## Pd2Si(As2O7)2 (C2/c, no. 15), (0 1 0) surface plane, from the bulk band edges
ML-HSE06 results
ionization potential: 8.58 eV

## Ca9Zr6NbV3Ni2 (C2/m, no. 12), interchange of one Ni atom and one Zr atom, charge: 0
ML-r2SCAN results
energy to exchange two nearby atoms: 1.30 eV

## Hf2Pd2AlSb (I-42d)
ML-r2SCAN results
estimated band gap: 0.58 eV

## CdRu on amorphous Al2O3 with 4.5 O/nm² between them
ML-r2SCAN results
remark: a learned potential made the glass
unrelaxed work of separation: 2.10 J/m²

## trigonal praseodymium oxyselenide (01-11) on an orthorhombic Ba2ZnSb2(010) substrate
ML-r2SCAN+rVV10 with HSE06 band edges results
remark: 4f levels left out
valence offset (film less substrate): -1.91 eV

## K2ScF5 (Pnma, no. 62)
ML-r2SCAN+U results
remark: without LO-TO splitting
highest zone-center phonon: 550 cm-1

## Zr6SiSnS8 (I-4m2, no. 119)
ML-r2SCAN results
bulk modulus: 94 GPa

## platinum (Fm-3m, no. 225), dilute Sb impurity
ML-r2SCAN results
heat of solution from its element: -0.57 eV

## Ti4Cu11Zn (Pm-3m, no. 221), (1 1 1) surface plane
ML-r2SCAN results
work function: 4.30 eV

## Li4BeAlSi4O12Br (I-4, no. 82)
ML-r2SCAN results
remark: without LO-TO splitting
highest zone-center phonon: 1086 cm-1

## HfNb4B3W2 (Pmma, no. 51), (1 0 0) surface plane
ML-r2SCAN results
surface energy: 3.08 J/m2

## ruthenium aluminide (110) on top of lead fluoride (110) (fluorite type)
ML-r2SCAN+rVV10 with HSE06 band edges results
electron barrier: 2.30 eV

## face-centered cubic rhodium, dilute Ta impurity
ML-r2SCAN results
heat of solution from its element: -2.29 eV

## sodium tantalate (P-31c, no. 163)
ML-r2SCANh results
remark: without LO-TO splitting
highest zone-center phonon: 854 cm-1

## Pb2Ta2O3(TeO3)4 (C2/c, no. 15)
ML-r2SCAN results
formation energy: -1.76 eV/atom

## Ag3AsSe4 (Pmn2_1, no. 31), (0 1 0) surface plane
an ML model of the study of adsorption in HSE06 (starting from r2SCAN's structures) results
adsorption energy of H by HSE06: 0.53 eV

## NbSn2Sb (R3m, no. 160), (01-15) surface plane
ML-r2SCAN+rVV10 results
surface energy: 0.85 J/m2

## CaV3O8 (P21/m), (110) surface
ML-r2SCAN results
surface energy: 0.56 J/m2

## Pd2Ga/germanium(100)
ML-r2SCAN with HSE06 band edges results
remark: this method failed a lab check
electron barrier: 0.62 eV

## HfPSe4 homobilayer
ML-r2SCAN+rVV10 results
remark: this method failed a lab check
work of separation: 0.264 J/m²

## YCoGa6 (P4/mmm, no. 123)
ML-r2SCAN results
shear modulus: 38.7 GPa

## amorphous Si23S15Se53Te9
ML-r2SCAN with HSE06's shift results
remark: a learned potential made the glass; this method failed a lab check
estimated Tauc gap: 1.68 eV

## tetragonal Ba2OTe(001)/orthorhombic antimony selenide (101) interface
ML-r2SCAN+rVV10 results
remark: this method failed a lab check
work of separation: 0.27 J/m²

## Ni4CoTe8 (Im-3m), (111) surface
ML-r2SCAN results
work function: 4.77 eV